These calculated values have been blurred a little, so none is exact

When the In_Hf substitutional defect with Sr on the Hf sublattice as its nearest neighbour in monoclinic HfO2 (space group P21/c) is calculated with approximate HSE06 (remark: the host may rearrange around In_Hf–Sr_Hf(0); the host may rearrange around In_Hf–Sr_Hf(-1)), the transition level for 0/-1 relative to the VBM is 0.32 eV. We ran approximate HSE06 on the La_Al-La_Al complex in α-Al2O3 (space group R-3c) and found that its thermodynamic 0/-1 level above the valence band is 7.91 eV. When a nearest-neighbor pair of a missing O atom and Zr on the Ga site in β-Ga2O3 (space group C2/m) is calculated with approximate HSE06 (remark: Zr_Ga–v_O(+3) has rearranged away from the named sites), the ε(+3/+1) − E_V is 2.69 eV. When the 1NN complex of a vacancy left by a missing Sr atom with one Na atom in place of a host Sr atom in tetragonal SrTiO3 (space group I4/mcm) is calculated with approximate HSE06 (remark: sensitive to the host's soft mode; the perfect host can distort, which the reference lacks; the host may rearrange around Na_Sr–v_Sr(0)), the transition level above valence band (0/-3) is 0.32 eV. When Au at a Si site in silicon is calculated with approximate HSE06 (remark: at or just beyond a band edge in HSE06), the E(-1/-2) − E_VBM is 1.26 eV. When a carbon vacancy beside silicon substituting for carbon in 4H-SiC is calculated with approximate HSE06 (remark: Si_C–v_C can rearrange into a lower defect), the energy of the 0/-1 transition above the valence band top is 2.32 eV. When Al on B's site next to a vacancy of B in h-BN (space group P63/mmc) is calculated with approximate HSE06 (remark: Al_B–v_B(-2) has rearranged away from the named sites; Al_B–v_B(-3) has rearranged away from the named sites; Al_B–v_B(-3) may not be converged), the transition level above valence band (-2/-3) is 5.26 eV. We ran approximate HSE06 on the N_O-N_O pair in Hf0.5Zr0.5O2 in hafnia's polar orthorhombic form, with Hf and Zr in alternate (001) planes and found that its E(+1/-2) − E_VBM is 2.72 eV. We ran approximate HSE06 on P on the In site next to a Zn_In substitution in zinc-blende InP and found that its location of ε(0/-1) above the valence band edge is 0.81 eV. When one C atom in place of a host O atom as a nearest neighbour of a single Al atom replacing Zr in monoclinic ZrO2 is calculated with approximate HSE06, the location of ε(+2/+1) above the valence band edge is 2.85 eV. When the nearest-neighbour configuration of a single As atom replacing N and the As_N substitutional defect in wurtzite GaN is calculated with approximate HSE06, the transition level for +2/+1 relative to the VBM is 0.51 eV. We ran approximate HSE06 on N on O's site next to N on O's site in bixbyite Sc2O3 and found that its (+2/+1) level measured from the valence band maximum is 2.56 eV.